Q: What does ML-HSE06 give for the (10-10) surface of Ga2Se3 (P6122) (from the bulk band edges)?
A: The IP is 6.07 eV.